| Formula | Symmetry | System | Functional | Remark | Result |
|---|---|---|---|---|---|
| monoclinic thallium calcium bromide Tl2Ca3Br8 | C2/m | - | ML-r²SCAN+rVV10 | - | hole effective mass mh* 2.08 m0 |
| orthorhombic manganese titanium aluminum oxide MnTiAl2O6 | Immm | - | ML-r²SCAN+U | - | formation energy from the elements -3.05 eV/atom |
| monoclinic lithium praseodymium tantalum oxide LiPr2TaO6 | P21/c | - | ML-r2SCAN | without LO-TO splitting | highest optical phonon frequency at Γ 740 cm-1 |
| β-Al0.5Ga1.5O3–β-Al1.5In0.5O3 heterointerface on β-Al0.75Ga1.25O3(001) | - | - | an ML model of a dielectric-dependent hybrid with spin–orbit coupling | this method failed a lab check | VBO (β-Al0.5Ga1.5O3 relative to β-Al1.5In0.5O3) 0.20 eV |
| cubic copper erbium scandium sulfide Cu3ErScS4 | P-43m | - | ML-r2SCAN | without LO-TO splitting | highest optical phonon frequency at Γ 366 cm-1 |
| Zr9Al3AsN4 | P-4 | As and Al on each other's sites, charge: 0 | ML-r2SCAN | - | formation energy of a pair of neighbouring anti-site defects 0.89 eV |
| monoclinic gallium(III) molybdate | Pm | - | ML-HSE06 | - | ε∞ 3.16 |
| hexagonal Ta2NiGa3 intermetallic | P63/mmc | - | ML-r2SCAN | - | orientation-averaged linear expansion coefficient α(300 K) 8.9 ppm/K |
| cubic FeHf2Bi intermetallic | Fm-3m | - | ML-r2SCAN | - | formation energy from the elements 0.06 eV/atom |
| cubic Na10SiSn12 | I-43m | - | ML-r2SCAN | - | shear modulus 11.3 GPa |
| hexagonal beryllium selenide (10-11) surface | P6222 | - | ML-r²SCAN+rVV10 | - | surface formation energy 0.48 J m-2 |
| rhombohedral V3O3(PO4) | R3m | (11-20) face, from the bulk band edges | ML-HSE06 | - | ionization potential 6.31 eV |
| melt-quenched amorphous silicon-arsenic-tellurium (31 at.% Si, 15 at.% As and 54 at.% Te) | - | - | ML-r²SCAN with HSE06's shift | a learned potential made the glass; this method failed a lab check | predicted Tauc gap energy ET 1.09 eV |
| orthorhombic Hf3Co2Ir intermetallic | Cmmm | - | ML-r2SCAN | - | plasma frequency 4.03 eV |
| orthorhombic sodium molybdenum oxide NaMoO4 | Pnc2 | - | ML-r²SCAN+U and HSE06 | - | ε(0) 10.2 |
| Co2Pd7 | R-3m | (10-14) surface | ML-r2SCAN | - | surface formation energy 1.68 J m-2 |
| orthorhombic red copper oxide (010) surface | Cmcm | from the bulk band edges | ML-HSE06 | - | ionization potential 5.62 eV |
| cubic Tl2ZnTeF6 | Fm-3m | - | ML-HSE06 | - | ε∞ 3.76 |
| melt-quenched amorphous Si24.1La11.1Al4.3O38.7N21.8 | - | - | ML-r2SCAN | a learned potential made the glass | formation energy E_f -2.47 eV/atom |
| Cr3Si on O-terminated diamond(110) | - | - | ML-r²SCAN with HSE06 band edges | this method failed a lab check | electron barrier height 3.09 eV |
| rhombohedral beryllium nickel oxide Be2Ni3O8 | R-3m | - | ML-r2SCAN | - | predicted bandgap energy 0.84 eV |
| hexagonal Y6NiBi2 intermetallic | P-62m | - | ML-r²SCAN+rVV10 | - | predicted bandgap energy 0.00 eV |
| Li2UO4 | Pnma | - | ML-r2SCAN | - | hole effective mass mh* 3.16 m0 |
| tetragonal sodium magnesium hydride Na2MgH4 | I41/acd | - | ML-r2SCAN | - | electron effective mass 0.60 m0 |
| melt-quenched amorphous Sc-Y-Si-O (cation ratio Sc:Y:Si = 46:34:20) | - | - | ML-r2SCAN | a learned potential made the glass | formation energy E_f -3.47 eV/atom |
| amorphous As51Al24La20Sr5 oxide | - | - | an ML model of a learned potential | - | mass density ρm 4.18 g/cm^3 |
| triclinic strontium hafnium tin oxide Sr3HfSn12O16 | P1 | - | ML-HSE06 | - | predicted bandgap energy 1.40 eV |
| rhombohedral scandium chromium molybdenum oxide Sc2CrMoO6 | R3 | at 300 K | ML-r²SCAN+U | - | κL (isotopically pure) 16.4 W m-1 K-1 |
| hexagonal Na3Sc3Ta2Zn2P10 | P63mc | - | ML-r2SCAN | - | compression modulus 70 GPa |
| Sr (111) on top of YOF (0001) (rhombohedral oxyfluoride type) | - | - | ML-r²SCAN+rVV10 | this method failed a lab check | work of separation 0.42 J m-2 |
| monoclinic Li3LuAt6 (001) surface | C2 | from the bulk band edges | ML-r2SCAN | - | ionization potential 6.03 eV |
| orthorhombic SrCaZnBi2 intermetallic | Cmc21 | pair of Ca_Sr and Sr_Ca antisite defects, charge: 0 | ML-r²SCAN+rVV10 | - | formation energy of a pair of neighbouring anti-site defects 0.42 eV |